Surrogate-model predictions

hexagonal CdS(10$\bar{1}$0)/orthorhombic BaTiO$_{3}$(100) junction by surrogate r²SCAN+rVV10 => work of separation W$_{sep}$ 0.7 J/m2
tetragonal CdSnP$_{2}$(100)/rock-salt KH(100) junction by surrogate r²SCAN+rVV10 => work of separation W$_{sep}$ 0.6 J/m2
orthorhombic Co$_{2}$Si(101)/rhombohedral RbSmS$_{2}$(10$\bar{1}$4) junction by surrogate r²SCAN+rVV10 (remark: this method failed a lab check: work of separation) => work of separation W$_{sep}$ 1.6 J/m2
fcc Co(111)/cubic GaN(111)A junction by surrogate r²SCAN+rVV10 (remark: this method failed a lab check: work of separation) => work of separation W$_{sep}$ 3.8 J/m2